Approximate values: calculated results with some random noise added.

The approximate r2SCAN+rVV10 with HSE06 band edges number for the valence band offset of the film with respect to the substrate of the orthorhombic Ag<sub>2</sub>SO<sub>4</sub>(001)/tetragonal LaOBr(001) heterointerface is 0.98 eV.
The valence band offset of the film with respect to the substrate obtained with approximate r2SCAN+rVV10 with HSE06 band edges for P3121 BiPO4(10-10) on Pnma GeS(100) is -2.35 eV.
The approximate r2SCAN+rVV10 with HSE06 band edges result for the valence band offset of the film with respect to the substrate of the cubic NaF(100)/cubic BaZrO<sub>3</sub>(100) heterointerface is -3.5 eV.
[approximate r2SCAN+rVV10 with HSE06 band edges] The valence band offset of the film with respect to the substrate for the orthorhombic LaYO<sub>3</sub>(100)/cubic PtP<sub>2</sub>(110) heterointerface is -1.9 eV.
If approximate r2SCAN+rVV10 with HSE06 band edges is used for the orthorhombic Ag<sub>2</sub>SO<sub>4</sub>(011)/cubic ZnGa<sub>2</sub>O<sub>4</sub>(110) heterointerface, the resulting valence band offset of the film with respect to the substrate is about 1.4 eV.
